According to ML-r2SCAN with HSE06 band edges, the nickel vacancy (VNi) in rhombohedral NiZr4(AsO4)6 [R-3] (at the allowed chemical potentials that minimize its formation energy) (remark: further charges may be stable) has an E_form (EF at midgap) of 1.36 eV. According to ML-r2SCAN+rVV10, a-La-O-H (6 at.% O and 4 at.% H, balance La, 2.171 g/cc) (remark: a learned potential made the glass) has a formation energy per atom (E_form) of -0.27 eV atom⁻¹. According to ML-r2SCAN, W-Si-Nb-P amorphous alloy (36 at.% Si, 7 at.% Nb and 3 at.% P, balance W) (remark: a learned potential made the glass) has a formation energy per atom (E_form) of 0.04 eV atom⁻¹. At the ML-r2SCAN level, orthorhombic BaZnSiO4 [P2_12_12_1] (remark: without LO-TO splitting) shows a highest phonon wavenumber at q = 0 (without LO–TO splitting) of 976 cm-1. At the ML-r2SCAN with HSE06's shift level, amorphous silicon boron aluminum oxide (B/(Si+B+Al) = 0.44, Al/(Si+B+Al) = 0.11) (remark: a learned potential made the glass; this method failed a lab check) shows a predicted Tauc optical gap of 7.73 eV. According to ML-HSE06, the oxygen vacancy (VO) in triclinic ordered MgZr0.5Ti0.5SiO5 [P-1] (remark: further charges may be stable) has a charge-state transition level (+1/0) referenced to the VBM of 4.49 eV. At the ML-r2SCAN with HSE06's shift level, a-Se-Te-In (8 at.% Te and 4 at.% In, balance Se) (remark: a learned potential made the glass; this method failed a lab check) shows a predicted Tauc optical gap of 1.22 eV. According to ML-r2SCAN with HSE06 band edges, Eu on Zn's site in Zn2As2O7 [C2/c] (in the growth that favours it most) (remark: further charges may be stable) has an E_form (EF at midgap) of 0.86 eV. At the ML-r2SCAN level, Ni-Al-B-Si amorphous alloy (19 at.% Al, 17 at.% B and 6 at.% Si, balance Ni) (remark: a learned potential made the glass) shows a dens. of 6.81 g cm⁻³. According to ML-r2SCAN, Zn2SnS4 [Pnma] has a lattice contribution to the thermal conductivity at 300 K (directional average, single isotope per element, r2SCAN + BTE) of 6.4 W m-1 K-1. At the ML-r2SCAN level, Sr4Zr4O11 [P1] (remark: without LO-TO splitting) shows a highest phonon wavenumber at q = 0 (without LO–TO splitting) of 754 cm-1. According to ML-r2SCAN, orthorhombic Au5Pt2Cu5 [Pmmm] has a predicted Eg of 0.00 eV. At the ML-r2SCAN level, orthorhombic Ca2Mg3Pd4 [Imm2] shows a plasma frequency of 4.66 eV. According to ML-r2SCAN and r2SCAN+rVV10, K2HgSe2 [I4/mmm] has a high-frequency dielectric constant of 3.86. At the ML-r2SCAN+rVV10 level, a-AlZrON (27.8 at.% Al, 15 at.% Zr, 28.6 at.% O and 28.6 at.% N) (remark: a learned potential made the glass) shows a dens. of 4.14 g cm⁻³. At the ML-r2SCAN level, amorphous Fe81Al9Co10 (remark: a learned potential made the glass; the modulus is about 15% above a fully relaxed glass's) shows a Young modulus of 148 GPa. At the ML-r2SCAN+rVV10 level, amorphous Ga45Al22In20Sn13 oxide (remark: a learned potential made the glass) shows a dens. of 5.43 g cm⁻³. At the ML-r2SCAN level, the tetragonal InBiTe2 (110) surface [P4/mmm] shows a surface energy per unit area of 0.19 J m⁻². At the ML-r2SCAN+U+rVV10 and HSE06 level, tetragonal Zn3Re8NiO32 [P-4m2] shows a static dielectric constant κ of 5.00. According to ML-r2SCAN, tetragonal Cr4GeB2S [I4/mmm] has a predicted Eg of 0.00 eV. According to ML-r2SCAN+rVV10, Pnma TaVO5(010) on Fd-3m HfMo2(111) (remark: this method failed a lab check) has a W_sep of 3.21 J m⁻². At the ML-r2SCAN with HSE06 band edges level, interstitial F in BaF2 [Fm-3m] (remark: further charges may be stable) shows a charge-state transition level (+1/0) referenced to the VBM of 0.74 eV. According to an ML model of a dielectric-dependent hybrid with spin–orbit coupling, NaSbO3/BaSn0.25Ti0.75O3 on NdGaO3(001) (remark: this method failed a lab check) has a ΔEv (NaSbO3 relative to BaSn0.25Ti0.75O3) of -0.96 eV. At the ML-r2SCAN+rVV10 level, the monoclinic ScMn4Ga2BiS11 (100) surface [C2] shows an ionization energy of 5.67 eV. At the ML-r2SCAN level, a single platinum impurity atom in α-Al shows a heat of solution ΔH_sol from the pure element of -2.11 eV. According to ML-r2SCAN, amorphous SiO2/HfO2 with an oxide layer of 75% U and 25% Te (remark: a learned potential made the glass; this method failed a lab check; the HfO2 is largely crystalline) has a Vt shift of -0.391 V. At the ML-r2SCAN+rVV10 level, K2PBr5 [I4mm] shows a CBM effective mass of 0.71 m0. At the ML-r2SCAN level, orthorhombic CaPtInSn [Cmc2_1] shows a predicted Eg of 0.00 eV. At the ML-r2SCAN with hybrid band edges level, an amorphous Nb0.8Hf0.2O2.4/Ga2AsP gate stack (remark: a learned potential made the glass; this method failed a lab check) shows an electron tunneling barrier of 0.28 eV. According to ML-r2SCAN+rVV10, the triclinic SbB2O2F5 (100) surface [P1] has a surface energy per unit area of 0.24 J m⁻². According to ML-r2SCAN+U and HSE06, monoclinic K2NiTeSO8 [C2] has a static dielectric constant κ of 7.3. At the ML-r2SCAN level, orthorhombic Hf2Pd5Au5 [Pmmm] shows a bulk modulus B0 of 174 GPa.